Estimated by a model fitted to DFT

ML-estimated r²SCAN+rVV10 run on orthorhombic HfSi(001) on cubic ScPt3(100) finished: ideal work of separation (W_sep) = 3.98 J m⁻²
ML-estimated r²SCAN+rVV10 run on cubic ScNi2(110) on cubic Ir(100) finished: ideal work of separation (W_sep) = 5.32 J m⁻²
ML-estimated r²SCAN+rVV10 run on hexagonal NbSi2(0001) on hexagonal Zr(0001) finished: ideal work of separation (W_sep) = 4.18 J m⁻²
ML-estimated r²SCAN+rVV10 run on tetragonal SrMoO4(001) on orthorhombic InPO4(011) finished: ideal work of separation (W_sep) = 1.17 J m⁻²
ML-estimated r²SCAN+rVV10 run on cubic Fe4N(100) on cubic HoS(100) finished: ideal work of separation (W_sep) = 2.54 J m⁻²
ML-estimated r²SCAN+rVV10 run on I4/m Ti5Te4(110) on P-3m1 Nd2O3(01-11) (remark: this method failed a lab check: work of separation) finished: ideal work of separation (W_sep) = 1.26 J m⁻²
ML-estimated r²SCAN+rVV10 run on TaC(110) (rock salt structure)/Nb(110) interface (remark: this method has passed no lab check, and failed one on pairs that react) finished: separation work = 5.27 J m⁻²
ML-estimated r²SCAN+rVV10 run on cubic PrHg(111) on tetragonal Ag4SiO4(110) (remark: this method failed a lab check: work of separation) finished: ideal work of separation (W_sep) = 2.8 J m⁻²